Estimates, from a fitted model

Columns: ML-estimated high-frequency relative permittivity; ML-estimated bulk modulus [gigapascals]; ML-estimated tensile modulus [GPa]
Cu0.8Li0.2InTe2: 9.1, 36.2, 45
Mg0.1Ta1.9Pb1.83O6.39: 5.7, 116, 150
AsSe4: 8.6, 14.4, 25
MnP2O4: 3.00, 52, 67
MnBi0.2Sb1.8Se4: 13.8, 30.7, 33
Ge2Sb2Te4S: 32.2, 39.4, 49
Sm3B3SO11: 3.27, 129, 140
Rb2MgSnMoSe6: 5.3, 20.5, 30
Sm2CuS4: 7.7, 77, 90
YbIn5O9: 4.00, 179, 170
Nd7GdO12: 4.06, 136, 150
SnSe2S6 (No. 146): 6.5, 16.1, 27
NaLi2CrTe2Se: 6.9, 28.6, 37
Na3CrCl6: 2.74, 21.7, 25
CoO9Pb3Ta2: 5.7, 121, 150
Eu2MnTeSe6: 11.4, 44.7, 47